Surrogate-model predictions for possibly hypothetical materials:

ML-r²SCAN+rVV10 run on trigonal BaRaAg2P2 (barium radium silver phosphide) (#164) finished: F_vib(298 K) = -48 meV/atom
ML-r²SCAN run on cubic Ag3CrO4Br (#215) finished: F_vib(298 K) = -15 meV/atom
ML-r²SCAN+U run on monoclinic Pr2PtO5 (praseodymium platinum oxide) (#15) finished: F_vib(298 K) = 27 meV/atom
ML-r²SCAN+U run on Fe2AlVO6 (R3) finished: F_vib(298 K) = 54 meV/atom
ML-r²SCAN+rVV10 run on InGe2SbTe6 (R3) finished: F_vib(298 K) = -60 meV/atom
ML-r²SCAN run on Sr8B4Se (F-43m) finished: F_vib(298 K) = -26 meV/atom
ML-r²SCAN run on Sn3P4 (P-43m) finished: F_vib(298 K) = -11 meV/atom
ML-r²SCAN+rVV10 run on triclinic Be4Cd6Hg3SeS12 (#2) finished: F_vib(298 K) = -12 meV/atom
ML-r²SCAN+U run on monoclinic SrV2F12 (strontium vanadium fluoride) (#4) finished: F_vib(298 K) = 21 meV/atom
ML-r²SCAN run on trigonal BaFeRuO6 (barium iron ruthenium oxide) (#149) finished: F_vib(298 K) = 38 meV/atom
ML-r²SCAN+rVV10 run on trigonal C8H2I3NO4Pb (#144) finished: F_vib(298 K) = 100 meV/atom
ML-r²SCAN run on Ca4Si2O7F2 (P21/c) finished: F_vib(298 K) = 48 meV/atom